Neural-network predictions (not calculations)

Within ML-r2SCAN+rVV10, the (001) surface of Zn(BF4)2 (C2/m) is found to have an IP of 10.27 eV.

Iron substituting for germanium (FeGe) in Ge(SeO$_3$)$_2$ (P2$_1$/c) (growth conditions most conducive to defect formation) was studied in ML-r2SCAN with HSE06 band edges (remark: further charges may be stable), where its formation energy (E$_F$ = E$_g$/2) equals 0.40 eV.

glassy TiSiO$_x$N$_y$ (Ti:Si = 50:50, O:N = 81:19) was studied in an ML model of a learned potential, where its ρ equals 3.23 g/cm3.

An isolated Pt impurity in hafnium metal (P6$_3$/mmc) was studied in ML-r²SCAN, where its solution energy E$_{sol}$ (elemental solute reference) equals -0.97 eV.

Within ML-r2SCAN+rVV10, glassy In$_{0.54}$Zn$_{0.21}$Zr$_{0.17}$Ga$_{0.08}$O$_{1.48}$ (remark: a learned potential made the glass) is found to have a ρ of 6.26 g/cm3.

Within ML-PBEsol + spin-orbit coupling, Pt$_3$Ni (C2/m) is found to have an intrinsic resistivity at 300 K of 10.3 uOhm cm.

amorphous Nb74Mg26 oxide was studied in ML-r²SCAN (remark: a learned potential made the glass), where its static relative permittivity equals 20.2.

Ti$_2$Pd$_3$Au$_2$ (C2/m) was studied in ML-r²SCAN, where its modulus of rigidity equals 62 GPa.

Within ML-r²SCAN, the (001) face of Fe$_{13}$Ir$_3$ (P4/mmm) is found to have a specific surface energy of 2.64 J m⁻².

AgMgIrF$_6$ (P4$_2$nm) was studied in ML-r2SCAN+U, where its electron effective mass m* equals 0.72 m_e.

Within ML-r²SCAN, amorphous Zr64La27Co9 oxide (remark: a learned potential made the glass) is found to have a static relative permittivity of 23.7.

Within ML-r²SCAN, KBrO3 (Pmmn) is found to have a m$_h$* of 2.49 m_e.

Within ML-HSE06, K$_4$Be$_4$CuNiF$_{16}$ (P3m1) is found to have an estimated bandgap of 4.30 eV.

GeTi$_2$O$_5$ (Pm-3m) was studied in ML-r2SCAN+U, where its estimated bandgap equals 1.05 eV.

glassy SiBO$_x$N$_y$ (Si:B = 95:5, O:N = 33:67) was studied in ML-r²SCAN (remark: a learned potential made the glass), where its static relative permittivity equals 6.94.

a Pt(100)/AlInN$_2$(010) [wurtzite (10-10)] Schottky contact was studied in ML-r2SCAN+rVV10 with HSE06 band edges (remark: this method failed a lab check), where its electron injection barrier equals 1.07 eV.